Machine-learning estimates, not calculations

Compound, Space group, Case, Functional, Remark, Result
o-HfO2, Pca21, one Lu atom in place of a host Hf atom and Sr at a site normally held by Hf side by side, surrogate HSE06, -, binding energy evaluated at mid-gap -0.3 eV
4H-SiC, -, nearest-neighbour pair of an extra Ni atom between lattice sites and the Sn-on-C substitution, surrogate HSE06, -, binding energy (positive if they attract) (Sn_C(0) + Ni_i(+1) → Sn_C–Ni_i(+1)) 0.58 eV
quartz-type GeO2, -, Be on Ge's site next to Y on Ge's site, ML-HSE06, shallow levels aren't counted, E_C − ε(-1/-2) 1.9 eV
"zircon, ZrSiO4", -, Cl substituting for O in the first coordination shell of one H atom in an interstitial position, ML-HSE06, -, fixed-charge binding energy (q = +2) -0.01 eV
WSe2, P63/mmc, "migration of interstitial ruthenium, bulk 2H, charge +1", surrogate r2SCAN, -, activation energy for migration 1.23 eV
cubic GaAs, -, Se_As substitution next to Si replacing an As atom, surrogate HSE06, -, complex binding energy for total charge 0 0.28 eV
monoclinic ZrO2, P21/c, C at a site normally held by O adjacent to interstitial Mn, ML-estimated HSE06, shallow levels aren't counted, transition level below conduction band (-2/-3) 0.14 eV
2H-MoS2, P63/mmc, Re_Mo substitutional defect and F at an interstitial site on neighbouring sites, estimated HSE06, shallow levels aren't counted, transition level above valence band (0/-1) 1.37 eV
wurtzite GaN, -, Be_Ga substitution paired with Si in place of one N atom, ML-HSE06, -, binding energy of the pair in charge state +6 4.28 eV
alpha-Al2O3, -, complex of substitutional scandium on the aluminum sublattice and substitutional tin on the aluminum sublattice, ML-estimated HSE06, -, "energy lowering upon pairing, Sc_Al(0) + Sn_Al(-1) → Sc_Al–Sn_Al(-1) 0.4 eV"
Mo, Im-3m, "Fe migration by the vacancy mechanism, bcc, on Mo's site, paired with a vacancy of Mo", surrogate r2SCAN, -, migration barrier 1.43 eV
low quartz (SiO2), -, Li_Si-P_Si pair, ML-predicted HSE06, -, binding energy for Li_Si(-2) + P_Si(+1) → Li_Si–P_Si(-1) 2.68 eV
bulk hexagonal BN, -, P_B-Zr_B complex, ML-HSE06, -, binding energy for all-neutral constituents 1.3 eV
"Hf0.5Zr0.5O2 in hafnia's polar orthorhombic form, with Hf and Zr in alternate (001) planes", -, Hf monovacancy adjacent to Sc occupying one Zr site, ML-HSE06, shallow levels aren't counted, charge transition level (0/-1) below the conduction band minimum 4.46 eV
diamond (C), -, "complex of substitutional Ti on the C sublattice and an extra, interstitial Cu atom", ML-estimated HSE06, shallow levels aren't counted, transition level above valence band (+1/0) 3.07 eV
Si, Fd-3m, "Cd_i in charge state +2, diamond-cubic", estimated r2SCAN, -, migration enthalpy 0.53 eV
B4 ZnO, -, Ga on the Zn sublattice and a single C atom replacing O on neighbouring sites, ML-estimated HSE06, -, binding energy (positive if they attract) (C_O(+2) + Ga_Zn(+1) → C_O–Ga_Zn(+3)) -0.95 eV
zinc-blende ZnS, -, Fe_Zn-Mg_Zn pair, estimated HSE06, -, binding energy (positive if they attract) (Fe_Zn(0) + Mg_Zn(0) → Fe_Zn–Mg_Zn(0)) 0.1 eV
β-gallium oxide, -, "diffusion of interstitial vanadium, 1+ charge state", estimated HSE, -, migration barrier 0.74 eV
"crystalline InGaZnO4, with Ga and Zn ordered in rows", -, interstitial I atom [+1], surrogate r2SCAN, -, migration barrier 0.7 eV
"SiGe, ordered as zinc blende (the real alloy is random)", -, 1NN complex of C substituting for Ge with the N_Ge substitutional defect, ML-estimated HSE06, -, defect-pair binding energy for C_Ge(0) + N_Ge(-1) → C_Ge–N_Ge(-1) 0.23 eV
zinc-blende ZnTe, -, complex of Si in place of one Zn atom and a Cl atom at an interstitial site, ML-HSE06, shallow levels aren't counted, +1/-1 charge-state transition energy above the VBM 1.51 eV
LiTaO3, R3c, "+2 state of interstitially diffusing Pd, rhombohedral", estimated r2SCAN, -, migration barrier 1.84 eV
zinc-blende InP, F-43m, Ta_In-F_i complex, surrogate HSE06, -, binding energy (positive if they attract) (Ta_In(+2) + F_i(-1) → Ta_In–F_i(+1)) 0.84 eV